# Estimates from a network trained on simulations for real and hypothetical materials (not simulated directly)

- Cd (0001) contact to single-layer phosphorene: ML-r²SCAN+rVV10 work of adhesion W_adh for rigid separation 0.5 J/m^2
- monolayer SnSe2 on Pb(111): ML-r²SCAN+rVV10 work of adhesion W_adh for rigid separation 0.6 J/m^2
- ZrN (100) contact to single-layer PtTe2: ML-r²SCAN+rVV10 work of adhesion W_adh for rigid separation 1.4 J/m^2
- Cu3Au (111) contact to single-layer ZrSe2: ML-r²SCAN+rVV10 work of adhesion W_adh for rigid separation 0.9 J/m^2
- monolayer ZrSe2 on NbC(100): ML-r²SCAN+rVV10 work of adhesion W_adh for rigid separation 0.9 J/m^2
- monolayer TiS3 on Nb2CS2: ML-r²SCAN+rVV10 work of adhesion W_adh for rigid separation 0.3 J/m^2
- monolayer ZrS2 on Ir(110): ML-r²SCAN+rVV10 work of adhesion W_adh for rigid separation 2.4 J/m^2
- Pb (111) contact to single-layer GaS: ML-r²SCAN+rVV10 work of adhesion W_adh for rigid separation 0.3 J/m^2